Estimated by a model fitted to DFT

1. trigonal Ta<sub>2</sub>C(01-11) on perovskite Ti<sub>3</sub>AlC(100): ML-predicted r2SCAN+rVV10 work of separation W<sub>sep</sub> 4.3 J m-2
2. Pm-3m ZrRu(110) on F-43m LiZnP(110): ML-predicted r2SCAN+rVV10 (remark: this method failed a lab check: work of separation) work of separation W<sub>sep</sub> 2.6 J m-2
3. I4/mmm PbF4(001) on Fm-3m LiI(100): ML-predicted r2SCAN+rVV10 work of separation W<sub>sep</sub> 0.8 J m-2
4. hexagonal VB<sub>2</sub>(10-11) on β-FeSi<sub>2</sub>(110): ML-predicted r2SCAN+rVV10 (remark: this method failed a lab check: work of separation) work of separation W<sub>sep</sub> 3 J m-2
5. P6/mmm ThIr5(10-10) on Pnma CoB(210): ML-predicted r2SCAN+rVV10 work of separation W<sub>sep</sub> 3.9 J m-2